Surrogate-model predictions

Task: estimate the ML-estimated HSE06 result for a nearest-neighbor pair of Sr in place of one Ga atom and a Be atom occupying a Ga site in wurtzite GaN.
Answer: binding energy of the -1 complex 0.82 eV

Task: estimate the ML-predicted HSE06 result for Ag on Al's site next to Mg on Al's site in alpha-Al2O3 [R-3c].
Answer: binding energy of the pair in charge state +1 0.55 eV